Estimated by a model fitted to DFT

* cubic LuRh2(111) on cubic Co2MnSi(111): ML-r²SCAN+rVV10 interface separation energy 4.2 J m-2
* Fd-3m LaRh2(100) on I4/mcm Hf2Ge(101): ML-r²SCAN+rVV10 interface separation energy 3.7 J m-2
* cubic ZrW2(111) on cubic PdCu3(111): ML-r²SCAN+rVV10 interface separation energy 4.42 J m-2
* orthorhombic PtSi(011) on cubic Rh(111): ML-r²SCAN+rVV10 interface separation energy 3.72 J m-2
* monoclinic Cu2SiSe3(010) on monoclinic ZrSe3(001): ML-r²SCAN+rVV10 interface separation energy 0.29 J m-2
* Al-terminated 211 MAX-type Ta2AlC(0001) with an Ir(001) overlayer: ML-r²SCAN+rVV10 (remark: this method has passed no lab check, and failed one on pairs that react) work of interfacial separation per unit area 5.86 J m-2
* cubic NbO(100) on hexagonal PtSn(10-10): ML-r²SCAN+rVV10 interface separation energy 2.18 J m-2
* cubic TiIr3(100) on trigonal Ho2O2Se(01-11): ML-r²SCAN+rVV10 (remark: this method failed a lab check: work of separation) interface separation energy 2.23 J m-2
* tetragonal BaHCl(001) on cubic ZrO2(111): ML-r²SCAN+rVV10 interface separation energy 0.39 J m-2
* tetragonal TaAs(001) on cubic BaS(100): ML-r²SCAN+rVV10 (remark: this method failed a lab check: work of separation) interface separation energy 1.21 J m-2
* Fm-3m Ag(111) on I4/mcm Ta5Si3(211): ML-r²SCAN+rVV10 interface separation energy 2.39 J m-2
* P63/mmc Ta3AlC2(0001) on P4/mmm CoPt(100): ML-r²SCAN+rVV10 interface separation energy 5.81 J m-2
* trigonal CaMg2Sb2(0001) on cubic KH(110): ML-r²SCAN+rVV10 interface separation energy 0.82 J m-2
* tetragonal RbAlF4(001) on tetragonal HfO2(001): ML-r²SCAN+rVV10 interface separation energy 0.14 J m-2
* cubic Al(111) on cubic KZnF3(110): ML-r²SCAN+rVV10 (remark: this method failed a lab check: work of separation) interface separation energy 0.73 J m-2
* orthorhombic Pd7Se4(010) on cubic Nb3Te(100): ML-r²SCAN+rVV10 interface separation energy 3.88 J m-2